compound; symmetry; case; theory; remark; result
Na7SrMn8In7F46; P1; -; ML-r²SCAN+U and HSE06; -; optical dielectric constant 2.16
Pnnm NiSb2(110) on Ia-3d Gd3Ga5O12(110); -; -; ML-r²SCAN+rVV10; this method failed a lab check; work of separation 1.27 J m-2
BaCr₂Te₄ (barium chromium telluride); C2/m, #12; (20-1) slab; ML-RPBE; -; RPBE adsorption energy of C 4.24 eV
NiTl3; P42/mnm; (103) surface; ML-DFT-PBEsol; -; surface energy per unit area 0.50 J m-2
PtV₂Se₆ (platinum vanadium selenide); C2/m, #12; (20-1) slab; ML-r²SCAN+rVV10; -; vacuum work function 5.40 eV
VMo₂P₃C₂O₁₂; R3m, #160; -; ML-r²SCAN+U; -; mh 10.1 m0
Bi₃Te₄PtAu₃; P-3, #147; interchange of one Au atom and one Pt atom, charge: 0; ML-r²SCAN+rVV10; -; total energy change on exchanging the positions of two nearby atoms 0.44 eV
Mn₆AgSb₂P₂O₁₇; R-3m, #166; -; ML-r²SCAN+U and HSE06; -; ε(0) 12.0